In contrast, the Tb-In-Ta compound TbInTa (P-62m) has an ML-estimated unit-cell parameter c of 5.88 ångströms.